Estimated by a model fitted to DFT

Fm-3m MgO(100) on Pm-3m RbGeI3(100) by ML-r2SCAN+rVV10 => interfacial work of separation 0.2 J m⁻²
tetragonal Nb3B2(100)/orthorhombic SrGd2O4(100) stack by ML-r2SCAN+rVV10 (remark: this method failed a lab check: work of separation) => interfacial work of separation 2 J m⁻²
trigonal nickel ditelluride (0001)/monoclinic zinc pyrovanadate (110) stack by ML-r2SCAN+rVV10 (remark: this method failed a lab check: work of separation) => interfacial work of separation 0.4 J m⁻²
antimony(0001)/Al-terminated Nb2AlC(0001) (211 MAX type) stack by ML-r2SCAN+rVV10 (remark: this method has passed no lab check, and failed one on pairs that react) => interfacial work of separation 1.1 J m⁻²
I41md TaAs(001) on Fm-3m Rb2SnCl6(100) by ML-r2SCAN+rVV10 (remark: this method failed a lab check: work of separation) => interfacial work of separation 0.1 J m⁻²
hexagonal tantalum disilicide (10-10)/tetragonal NbIr(101) stack by ML-r2SCAN+rVV10 => interfacial work of separation 4.2 J m⁻²
cubic yttrium phosphide (100)/cubic tantalum(111) stack by ML-r2SCAN+rVV10 => interfacial work of separation 2.6 J m⁻²
cubic boron phosphide (110)/tetragonal Ca4Sb2O(001) stack by ML-r2SCAN+rVV10 => interfacial work of separation 0.8 J m⁻²
orthorhombic CaNb2O4(100)/tetragonal tin monoxide (001) stack by ML-r2SCAN+rVV10 => interfacial work of separation 0.8 J m⁻²
orthorhombic dimolybdenum carbide (010)/orthorhombic RuAl2(001) stack by ML-r2SCAN+rVV10 (remark: this method failed a lab check: work of separation) => interfacial work of separation 3.9 J m⁻²
orthorhombic Cu3Sn(100)/cubic HoRh(111) stack by ML-r2SCAN+rVV10 => interfacial work of separation 2.8 J m⁻²
cubic iridium(100)/cubic Cu3Au(110) stack by ML-r2SCAN+rVV10 => interfacial work of separation 4.5 J m⁻²
hexagonal tungsten carbide (10-11)/cubic Co2FeAl(111) stack by ML-r2SCAN+rVV10 => interfacial work of separation 4.6 J m⁻²
orthorhombic tantalum monoboride (001)/trigonal lanthanum oxide (01-11) stack by ML-r2SCAN+rVV10 (remark: this method failed a lab check: work of separation) => interfacial work of separation 1.9 J m⁻²
monoclinic Cu2SiSe3(010)/cubic indium antimonide (100) stack by ML-r2SCAN+rVV10 => interfacial work of separation 0.5 J m⁻²
cubic calcium sulfide (100)/trigonal CaZn2As2(10-11) stack by ML-r2SCAN+rVV10 => interfacial work of separation 0.8 J m⁻²